* R-3m RbLaO2(10-14) on F-43m CdS(100): ML-r2SCAN+rVV10 with HSE06 band edges valence band offset (film relative to the substrate) -0.26 eV